Values estimated by a neural network (not first-principles results).

[ML-r²SCAN] cubic Al2RhTi3N (space group No. 227), (211) surface plane: surface energy = 2.31 J/m^2
[ML-r²SCAN] hexagonal FeZr3B5 (space group No. 189): estimated energy gap = 0.00 eV
[ML-GGA-PBEsol] trigonal Sc2In3N4 (space group No. 164), (02-27) surface plane: surface energy = 0.80 J/m^2
[ML-r²SCAN] FeRu in contact with a-Al2O3 (remark: a learned potential made the glass; this method failed a lab check): metal gate effective work function = 4.48 eV
[ML-r²SCAN] orthorhombic BiLa2SbO7 (space group No. 74): ion-clamped dielectric constant = 4.77
[ML-DD-r²SCANH with spin-orbit coupling] orthorhombic PdCs2Se2 (space group No. 71): estimated energy gap = 2.08 eV
[ML-r²SCAN+rVV10] monoclinic RuK4O5 (space group No. 5): total (electronic + ionic) dielectric constant = 8.5
[ML-r²SCAN] triclinic VNbMg4La2N8 (space group No. 1): total (electronic + ionic) dielectric constant = 17.3